Estimates, from a fitted model

Columns: ML-estimated high-frequency dielectric constant; ML-estimated characteristic Debye temperature [kelvin]; ML-estimated band gap [electron volts]; ML-estimated elastic modulus [GPa]; ML-estimated bulk modulus B [GPa]
La9LuSnO13 = 5.1, 337, 2.7, 120, 106
PdBr0.4Cl3.6 = 5.3, 159, 1.5, 19.5, 15.5
Rb2Sn2Cd3Se8 = 5.3, 151, 1.9, 27.2, 19.0
B2CF7 = 1.7, 230, 9.0, 14.3, 9.2
CaNiO3 = 6.9, 507, 1.1, 170, 135
Rb10Nd3Br19 = 2.7, 127, 5.0, 16.2, 13.3
Ba2CdSbN (space group P2_1/m) = 10, 188, 0.9, 53, 39.0
Sn0.92Sb0.08O2 = 4.0, 531, 3.9, 246, 205
SnB2O5 = 3.3, 695, 5.0, 273, 184
MoAs2S7 = 6.9, 210, 1.7, 28.8, 15.1
B2Fe2O7Sr = 3.7, 468, 2.2, 117, 108
Ta2OsS5 = 15, 254, 0.66, 100, 77
Cu2ZnSnS1.49Se2.51 = 8, 265, 1.2, 70, 65
Sm2Te4Ge2S (space group R-3m) = 18, 211, 0.67, 62, 47.1
As0.96Sb0.04P = 13, 272, 0.60, 57, 30.2
Sr0.04Ba0.96O = 3.8, 287, 4.2, 94, 74